Zr3Ba4GeO12 in I4mm, No. 107, Ba vacancy hopping, ion charge: 2, path: the easiest by ML-r²SCAN on a learned potential's paths -> migration barrier 3.9 eV